A fitted model's guesses for materials that may not exist:

* Cs2BaOsO4 (I-4m2): ML-r²SCAN effective mass of holes 11 m_e
* LiAgHg2Br6 (R-3): ML-r²SCAN+rVV10 effective mass of holes 1.9 m_e